NaBr (100) grown on trigonal La₂O₃ (011̄1) by ML-r2SCAN+rVV10 -> dipole-induced potential shift at the interface 0.32 eV